All values below are estimates from a machine-learned model of what the named method would give, not calculations or measurements. Some random noise has been added.

The ML-estimated r2SCAN value of the segregation energy (dopant energy at the best interface site minus that inside the semiconductor) for interstitial Co at the Si(001) face beneath a layer of amorphous Hf0.5Zr0.5O1.45N0.36 (remark: an idealized interface; a learned potential made the glass) is -0.84 eV.
The dopant segregation energy (positive if the dopant prefers the semiconductor interior to every interface site) that ML-estimated r2SCAN assigns to one Be atom in place of a host Si atom in the interfacial region of Ti2Pd3/SiGe(110) (remark: an idealized interface) is -1.2 eV.
The ML-estimated r2SCAN bulk-to-interface segregation energy for the B-on-Si substitution at the interface that Si(110) forms with AuZn (remark: an idealized interface) is about -0.6 eV.
In the case of interstitial Ag where CaSi meets Si(110) (remark: an idealized interface), the dopant segregation energy (positive if the dopant prefers the semiconductor interior to every interface site) from ML-estimated r2SCAN is -1.2 eV.
ML-estimated r2SCAN puts the segregation energy (energy change on moving the dopant from inside the semiconductor to its most stable interface site) for an interstitial O atom at the interface of Nb on Si(110) (remark: an idealized interface) at -0.3 eV.
For the Hf5Ge3/SiGe(110) heterointerface hosting an interstitial Cl atom (remark: an idealized interface), the segregation energy (final minus initial energy as the dopant leaves the semiconductor interior for the best interface site) at the ML-estimated r2SCAN level of theory is -3.08 eV.
System: the Ag interstitial at the plane of contact between Rh and Si(001) (remark: an idealized interface); functional: ML-estimated r2SCAN; segregation energy (dopant energy at the best interface site minus that inside the semiconductor): -1.98 eV.
As for the YZn3/Si(110) interface with an extra Al atom between lattice sites (remark: an idealized interface), the segregation energy (final minus initial energy as the dopant leaves the semiconductor interior for the best interface site) with ML-estimated r2SCAN comes out at about -2.3 eV.
Within the ML-estimated r2SCAN approximation, the solute segregation energy (energy with the dopant at its preferred interface site less that with it in the semiconductor) for P at a site normally held by Si at the interface that Si(110) forms with Ni2Ge (remark: an idealized interface) takes the value -0.7 eV.
For reference, the ML-estimated r2SCAN interfacial segregation energy for IrGa on Si(111) with substitutional P at the interface (remark: an idealized interface) is -1.4 eV.
For PtSn (relaxed from COD 1539840) on Si(111) with a substitutional Sn atom at the interface (remark: an idealized interface), ML-estimated r2SCAN gives the segregation energy per atom (most stable interface position minus a position inside the semiconductor) as -0.6 eV.
